Surrogate-model predictions

| crystal | method | remark | work of separation [J/m^2] |
|---|---|---|---|
| NaInSe2(01-12) (R-3m)/BN(110) (F-43m) interface | ML-predicted r2SCAN+rVV10 | - | 0.26 |
| Zr(0001) (P63/mmc)/Ga(111) (Cmce) interface | ML-predicted r2SCAN+rVV10 | - | 3.11 |
| Ti2O3(0001) (R-3c)/Ti2GaN(0001) (P63/mmc) interface | ML-predicted r2SCAN+rVV10 | - | 3.19 |
| TaB2(0001) (P6/mmm)/Ho(10-10) (P63/mmc) interface | ML-predicted r2SCAN+rVV10 | - | 4.46 |
| Pnma YAlO3(100) on I-42d CuBS2(101) | ML-predicted r2SCAN+rVV10 | - | 1.24 |
| Fm-3m Co2FeAl(110) on Fm-3m NaCl(110) | ML-predicted r2SCAN+rVV10 | this method failed a lab check: work of separation | 0.59 |
| TiTc(100) (Pm-3m)/P(010) (Cmce) interface | ML-predicted r2SCAN+rVV10 | this method failed a lab check: work of separation | 4.86 |
| Gd3NbO7(100) (Cmcm)/CuAlSe2(110) (I-42d) interface | ML-predicted r2SCAN+rVV10 | - | 1.19 |